Surrogate-model predictions

We ran ML-estimated DFT-HSE06 on the Se-Sr pair (Se_{O}–Sr_{Hf}) in monoclinic HfO₂ (remark: shallow levels aren't counted) and found that its trap level E_t − E_v (4+/2+) is 1.28 eV.